Learned estimates of DFT results for real and hypothetical materials (not calculations)

ML-r2SCAN+rVV10 run on K2Yb2Th5 [P-3m1, No. 164] finished: shear modulus = 13 GPa
an ML model of a dielectric-dependent hybrid with spin–orbit coupling run on CaHfO3/LaScxIn1−xO3 (x = 0.5) interface, pseudomorphic on BaSnO3(001) (remark: this method failed a lab check) finished: conduction band lineup (LaSc0.5In0.5O3 measured from CaHfO3) = 0.3 eV